# Machine-learning estimates for possibly hypothetical materials (not first-principles results)

| Crystal | Symmetry | System | Method | Result |
|---|---|---|---|---|
| Na₄TiZn₂SnO₈ | #14 | - | ML-r2SCAN | bulk elastic modulus 104 GPa |
| tin | #227 | isolated Ru impurity | ML-r2SCAN | solution enthalpy referenced to the pure solute element 2.07 eV |
| Mn₃Ti₃Se₈ | #166 | - | ML-r2SCAN | shear modulus 23.5 GPa |
| sodium metaborate | #149 | at 300 K | ML-r2SCAN | κL (isotopically pure) 2.15 W m⁻¹ K⁻¹ |